These calculated values have been blurred a little, so none is exact.

For the pairing energy ((Mg_Zn-S_O)[2+] from Mg_Zn[0] + S_O[2+], positive if bound) for magnesium substituting for zinc adjacent to sulfur substituting for oxygen in zincite (ZnO) (remark: the host may rearrange around S_O(+2)), the approximate PBE0 value is -0.39 eV.
The short answer is that the approximate r2SCAN meta-GGA maximum E_saddle among steps that move the dopant for vacancy-assisted diffusion of substitutional boron on gallium sites in zinc-blende GaAs (F-43m, no. 216, q=-3) is about 3.2 eV.
System: a Σ11(113) grain boundary in Rh with P in hole 1; functional: approximate r2SCAN (Ansatz, relaxing); segregation energy per defect: about -0.62 eV.
[approximate r2SCAN+rVV10 with HSE06 band edges] The valence band step from TiNBr to MoSe2 for TiNBr on MoSe2 (remark: unreliable, as it has next to no gap; this method failed a lab check: barrier for holes) is 2.1 eV.
Entry for H as an interstitial at the interface of Si0.75Ge0.25 on Si(110) (1.19×10¹⁴ per cm²) (remark: the alloy is an ordered stand-in): approximate HSE06 hybrid DFT impurity segregation energy (interface minus bulk Si0.75Ge0.25) = about 0.0 eV.
Here the valence band step from SrCeN2 to Cd2GeAs4 for orthorhombic Cd2GeAs4 (001) on a rhombohedral SrCeN2 (10-14) substrate is given by approximate r2SCAN+rVV10 with HSE06 band edges as about 1.45 eV.
The value we adopt for the approximate HSE06 hybrid DFT (3+/1+) defect level above the top of the valence band of a substitutional bismuth impurity adjacent to a substitutional tellurium impurity in diamond cubic Si is 0.3 eV.
Within the approximate r2SCAN meta-GGA approximation, the free energy of solute segregation to grain boundaries for a solid solution of silicon in silver at a temperature of 550 K takes the value about -0.38 eV.
The approximate HSE06 hybrid DFT number for the pairing energy (neutral pair from neutral constituents, positive if bound) of carbon substituting for boron adjacent to sulfur substituting for nitrogen in BN (F-43m, no. 216) (remark: C_B–S_N(0) can rearrange into a lower defect; C_B–S_N can rearrange into a lower defect) is about 2.1 eV.
The short answer is that the approximate r2SCAN (VASP, relaxed) change in electron Schottky barrier height for the As dopant occupying Si site 4 in plane 2 of an amorphous Ti0.50Si0.50 contact to Si (3 Ti and 3 Si nearest neighbors, sample 17) is -0.1 eV.
This section concerns the carbon impurity occupying silicon site 3 in plane 3, surrounded by 4 Si, at an amorphous Ti0.50Si0.50 contact on silicon (sample 7), whose segregation energy ΔE_seg vs. bulk in approximate HSE06+SOC is about -0.17 eV.
For the amorphous La0.7B0.3O1.5/GaAs insulator-semiconductor interface (remark: a learned potential made the glass; this method failed its lab check), the valence band offset (barrier for holes from GaAs into La0.7B0.3O1.5) at the approximate r2SCAN with hybrid band edges level of theory is 2.6 eV.
The table lists the approximate r2SCAN meta-GGA lowest obtained energy ΔE_min at 5.68 Å defect spacing and charge 0, measured from the closest-pair configuration for a substitutional aluminum impurity adjacent to a substitutional phosphorus impurity in diamond-cubic Ge as 0.57 eV.
With the approximate HSE06 hybrid DFT functional, the (2-/3-) defect level above the top of the valence band for a substitutional aluminum impurity adjacent to interstitial carbon in cubic diamond (C) (remark: the host may rearrange around Al_C–C_i(-3)) works out to 4.8 eV.
The value we adopt for the approximate r2SCAN (VASP, unrelaxed, k points: 4) change in electron Schottky barrier height of the Al dopant occupying Si site 1 in layer 4 of an amorphous Ti0.50(Si,Ge)0.50 contact to Si0.5Ge0.5 (2 Ge and 2 Si nearest neighbors, sample 14) is about 0.64 eV.
According to approximate r2SCAN (VASP, relaxed, force limit: 0.01), the change in electron Schottky barrier height for the gallium impurity occupying silicon site 1 in plane 2, surrounded by 4 Si, at an amorphous Ti0.50Si0.50 contact on silicon (sample 23) equals 0.2 eV.
Modelling a C15 YPt2 (100) contact to SiO2 (001) (I-42d) (remark: this method failed a lab check: a barrier's change between two metals on one substrate) with approximate r2SCAN+rVV10 with HSE06 band edges, one finds that the hole Schottky barrier is about 6.19 eV.
